Approximate values: calculated results with some random noise added.

What does approximate HSE give for the transition level below conduction band (+2/+1) of the Sn_Hf–W_Hf center in monoclinic HfO₂? 2.5 eV.
We report the approximate r²SCAN segregation energy (from the interior of Si0.75Ge0.25) for substitutional B on Ge or Si sites at the Si₀.₇₅Ge₀.₂₅/Si(001) interface (at a coverage of 1.69 × 10¹⁴ atoms cm⁻²) (remark: the alloy is an ordered stand-in) as -0.03 eV.
In approximate HSE, the transition level below conduction band (+2/+1) associated with the Si_B–Si_B center in B1 N1 (#216) is 1.9 eV.
We report the approximate r²SCAN segregation energy (from the interior of Ge) for the Cl interstitial at the interface between GaAs and the Ge(110) substrate (at a coverage of 1.46 × 10¹⁴ atoms cm⁻²) as -0.35 eV.
